Formula	Symmetry	Case	Functional	Remark	Result
Ba2Ca3SnTe6(100) surface	#102	-	ML-r²SCAN+rVV10	-	specific surface energy 0.46 J m⁻²
Au3Zr deposited on Al2O3	-	-	ML-r2SCAN meta-GGA	a learned potential made the glass; this method failed a lab check	effective work function of the metal on the dielectric 4.31 eV
Sb3Mo deposited on HfO2	-	-	ML-r2SCAN meta-GGA	a learned potential made the glass; this method failed a lab check	effective work function of the metal on the dielectric 4.63 eV
a-Se-Sb-Ge (34 at.% Sb and 28 at.% Ge, balance Se)	-	-	ML-r²SCAN+rVV10	a learned potential made the glass	E_form -0.05 eV/atom
Co5Ho3O12	#230	-	ML-r2SCAN meta-GGA	-	electron effective mass 1.79 m_0
Nb	Im-3m	dilute P solute	ML-r2SCAN meta-GGA	-	solution energy E_sol (elemental solute reference) -1.41 eV
GaN covered by Nb0.8Tb0.2O2.3	-	-	ML-r²SCAN with hybrid band edges	a learned potential made the glass; this method failed a lab check; 4f levels left out	conduction-edge offset (barrier for electrons) 0.95 eV
CrO3	#14	-	ML-r²SCAN and r²SCAN+rVV10	-	static ε_r 7.0
amorphous silicon boron phosphorus lithium oxide (Si0.5B0.25P0.14Li0.11O1.78)	-	-	ML-r2SCAN meta-GGA	a learned potential made the glass	low-frequency dielectric constant 4.23
cubic TaN(100) on a cubic NaCl(100) substrate	-	-	ML-r²SCAN+rVV10 with HSE06 band edges	this method failed a lab check	electron injection barrier 1.22 eV
c-BN(001)–LaH2 interface	-	-	ML-r²SCAN with HSE06 band edges	this method failed a lab check	electron injection barrier 3.20 eV
C9H12N2O4	#160	-	ML-r2SCAN meta-GGA	without LO-TO splitting	highest-frequency Γ mode without LO–TO splitting 3283 cm^-1